Values estimated by a neural network for known or invented materials (not calculations)

Cr19Si15 (#140) by ML-DFT (r2SCAN) → Debye temperature of the mean phonon frequency 540 K
Cu2YBiO4 (#164) by ML-r2SCAN+U → Debye temperature of the mean phonon frequency 533 K
Lu2V2O7 (#1) by ML-r2SCAN+U → Debye temperature of the mean phonon frequency 682 K
Y3Ga5O12 (#217) by ML-DFT (r2SCAN) → Debye temperature of the mean phonon frequency 705 K
Ag2HgSiS4 (#121) by ML-r2SCAN+rVV10 → Debye temperature of the mean phonon frequency 381 K
LiInH4 (#60) by ML-DFT (r2SCAN) → Debye temperature of the mean phonon frequency 1398 K
AgRaAlTe3 (#8) by ML-r2SCAN+rVV10 → Debye temperature of the mean phonon frequency 219 K
CsNbO3 (#161) by ML-DFT (r2SCAN) → Debye temperature of the mean phonon frequency 586 K
ScCd2InS4 (I-42m) by ML-DFT (r2SCAN) → Debye temperature of the mean phonon frequency 317 K
CdIn2Te2Se2 (C2) by ML-r2SCAN+rVV10 → Debye temperature of the mean phonon frequency 225 K
V2N (#194) by ML-DFT (r2SCAN) → Debye temperature of the mean phonon frequency 717 K
Ga6Co5Pt3O21 (#15) by ML-r2SCAN+U → Debye temperature of the mean phonon frequency 727 K